| Compound | Theory | Band offset VBM(AgCl) − VBM(TiS3) [eV] |
|---|---|---|
| AgCl(100) [Fm-3m]/TiS3(001) [P21/m] heterostructure, fit 2 | ML-r²SCAN+rVV10 with HSE06 band edges | -0.01 |